Surrogate-model predictions

estimated r2SCAN+rVV10 run on Zr5Si3 (10-10)/Cu2GeSe3 (010) interface (remark: this method failed a lab check: work of separation) finished: interface separation energy = 2.85 J m-2